These calculated values have been blurred a little, so none is exact

At the approximate HSE06 level, Si on Hf's site next to Y on Hf's site in o-HfO2 (space group Pca21) shows a fixed-charge binding energy for Si_Hf(0) + Y_Hf(-1) → Si_Hf–Y_Hf(-1) of -0.02 eV.